ML-r²SCAN+rVV10 with HSE06 band edges predicts that the hexagonal LiO (10-10)/trigonal CaMg2Sb2 (10-11) heterojunction has a barrier height for holes going from the film to the substrate of -2.59 eV.

ML-r²SCAN+rVV10 with HSE06 band edges predicts that the monoclinic XeF4 (10-2)/orthorhombic perovskite YScO3 (001) heterojunction has a barrier height for holes going from the film to the substrate of -0.93 eV.

ML-r²SCAN+rVV10 with HSE06 band edges predicts that the orthorhombic Na2PtO2 (001)/hexagonal MoSe2 (0001) heterojunction has a barrier height for holes going from the film to the substrate of 0.33 eV.

ML-r²SCAN+rVV10 with HSE06 band edges gives Fm-3m SrS(100) on P63mc InN(10-10) a barrier height for holes going from the film to the substrate of -0.56 eV.

ML-r²SCAN+rVV10 with HSE06 band edges predicts that the trigonal SnS2 (0001)/hexagonal MgTe (10-10) heterojunction has a barrier height for holes going from the film to the substrate of -1.36 eV.

ML-r²SCAN+rVV10 with HSE06 band edges gives the cubic GaSb (110)/orthorhombic CsS (011) heterojunction a barrier height for holes going from the film to the substrate of 0.65 eV.

ML-r²SCAN+rVV10 with HSE06 band edges gives I4/mmm Cs2HgO2(001) on R-3c CaCO3(0001) a barrier height for holes going from the film to the substrate of 2.41 eV.

ML-r²SCAN+rVV10 with HSE06 band edges gives the rhombohedral RbDyO2 (0001)/trigonal CaZn2P2 (0001) heterojunction (remark: 4f levels left out) a barrier height for holes going from the film to the substrate of 0.56 eV.

ML-r²SCAN+rVV10 with HSE06 band edges gives the ZrAu2P2 (0001) (P-3m1)/rhombohedral Bi2Te3 (0001) heterojunction a barrier height for holes going from the film to the substrate of 0.61 eV.

ML-r²SCAN+rVV10 with HSE06 band edges predicts that the rhombohedral Sb2Te2Se (0001)/hexagonal MoS2 (0001) heterojunction, coincidence cell 2 has a barrier height for holes going from the film to the substrate of 0.82 eV.

ML-r²SCAN+rVV10 with HSE06 band edges predicts that the cubic Sc2O3 (100)/kesterite-type Cu2ZnSnS4 (100) heterojunction has a barrier height for holes going from the film to the substrate of -2.36 eV.

ML-r²SCAN+rVV10 with HSE06 band edges predicts that Fm-3m NaBr(100) on F-43m BAs(110) has a barrier height for holes going from the film to the substrate of -1.91 eV.

ML-r²SCAN+rVV10 with HSE06 band edges gives Cmcm CsCuO(100) on P63/mmc WSe2(0001) a barrier height for holes going from the film to the substrate of 0.68 eV.

ML-r²SCAN+rVV10 with HSE06 band edges gives the orthorhombic Sb2Se3 (100)/orthorhombic GeS (001) heterojunction a barrier height for holes going from the film to the substrate of -0.51 eV.

ML-r²SCAN+rVV10 with HSE06 band edges gives the orthorhombic YF3 (010)/rhombohedral YOF (0001) heterojunction a barrier height for holes going from the film to the substrate of -2.84 eV.

ML-r²SCAN+rVV10 with HSE06 band edges gives the orthorhombic ScAlO3 (001)/rhombohedral RbNdS2 (10-14) heterojunction, coincidence cell 2 (remark: 4f levels left out) a barrier height for holes going from the film to the substrate of -1.58 eV.

ML-r²SCAN+rVV10 with HSE06 band edges predicts that the cubic CaF2 (110)/tetragonal CuInS2 (110) heterojunction, coincidence cell 2 has a barrier height for holes going from the film to the substrate of -4.90 eV.

ML-r²SCAN+rVV10 with HSE06 band edges gives the SiO2 (001) (P4_12_12)/cubic NbRuSb (100) heterojunction a barrier height for holes going from the film to the substrate of -3.94 eV.

ML-r²SCAN+rVV10 with HSE06 band edges gives P63/mmc SrAgP(10-10) on Immm CsO(010) a barrier height for holes going from the film to the substrate of 1.50 eV.

ML-r²SCAN+rVV10 with HSE06 band edges predicts that the ε-GaSe (0001)/trigonal SiO2 (01-11) heterojunction has a barrier height for holes going from the film to the substrate of 3.77 eV.

ML-r²SCAN+rVV10 with HSE06 band edges predicts that the wolframite-type ZnWO4 (010)/orthorhombic BaAu2P4 (001) heterojunction has a barrier height for holes going from the film to the substrate of -3.33 eV.

ML-r²SCAN+rVV10 with HSE06 band edges predicts that Fm-3m Rb2O(110) on P63/mmc YSF(10-10) has a barrier height for holes going from the film to the substrate of 1.82 eV.

ML-r²SCAN+rVV10 with HSE06 band edges predicts that the rhombohedral La4Ti3O12 (10-14)/cubic BaSnO3 (110) heterojunction has a barrier height for holes going from the film to the substrate of 0.40 eV.

ML-r²SCAN+rVV10 with HSE06 band edges predicts that the orthorhombic BeSiN2 (120)/tetragonal PdS (110) heterojunction has a barrier height for holes going from the film to the substrate of -1.26 eV.